Estimates from a network trained on simulations for materials that may not exist.

Formula; Symmetry; Method; Result
GaAl3Ti2Te9; Immm, No. 71; ML-DFT-r2SCAN; spectral reflectance R(λ) at 633 nm 32.3 %
C14H12NiN8S2; C2/c; ML-r²SCAN+rVV10 shifted to the HSE06 gap; RI (long-wavelength limit) 1.80